scandium disilicate (110)/lead(001) interface by ML-r2SCAN+rVV10 (remark: this method failed a lab check) -> ideal work of separation 0.33 J m⁻²